Properties predicted by machine learning:

amorphous As25Ga17Sb58 was studied in ML-r2SCAN+rVV10 (remark: a learned potential made the glass), where its elastic modulus equals 38.9 GPa.

Within ML-r2SCAN+rVV10, amorphous In$_{0.84}$Ta$_{0.16}$O$_x$ (remark: a learned potential made the glass) is found to have an elastic modulus of 105 GPa.

amorphous B52C48 at 2.778 g/cm³ was studied in ML-r2SCAN+rVV10 (remark: a learned potential made the glass), where its elastic modulus equals 467 GPa.

amorphous Fe74B12Co8Nb6 was studied in ML-r2SCAN meta-GGA (remark: a learned potential made the glass; the modulus is about 15% above a fully relaxed glass's), where its elastic modulus equals 157 GPa.

Nb0.51B0.07N0.42 glass (density 2.615 g/cm³) was studied in ML-r2SCAN+rVV10 (remark: a learned potential made the glass), where its elastic modulus equals 254 GPa.

Hf0.24B0.47P0.29 glass (density 2.343 g/cm³) was studied in ML-r2SCAN+rVV10 (remark: a learned potential made the glass), where its elastic modulus equals 174 GPa.

Within ML-r2SCAN+rVV10, La0.46Ti0.41Hf0.13O1.77 glass (remark: a learned potential made the glass) is found to have an elastic modulus of 99 GPa.

Ti0.88Ta0.12O2.06 glass was studied in ML-r2SCAN+rVV10 (remark: a learned potential made the glass), where its elastic modulus equals 119 GPa.

Within ML-r2SCAN+rVV10, Sn0.53Al0.29In0.18O1.77 glass (remark: a learned potential made the glass) is found to have an elastic modulus of 135 GPa.

Sn0.29Fe0.06Ge0.65 glass was studied in ML-r2SCAN+rVV10 (remark: a learned potential made the glass), where its elastic modulus equals 67 GPa.

Within ML-r2SCAN+rVV10, Nb0.68H0.32 glass (density 2.272 g/cm³) (remark: a learned potential made the glass) is found to have an elastic modulus of 146 GPa.

Within ML-r2SCAN+rVV10, amorphous Zn61W22Ge13Ti4 oxide (remark: a learned potential made the glass) is found to have an elastic modulus of 68 GPa.